hexagonal NbCo3Ru3 (space group No. 176)
functional: ML-DFT-r2SCAN
largest atomic moment: 1.69 μB